Properties predicted by machine learning for possibly hypothetical materials (not simulated directly)

According to ML-r2SCAN meta-GGA, the (10-12) surface plane of PdBeHf (space group P63/mmc) has a r²SCAN adsorption energy of H of -1.0 eV.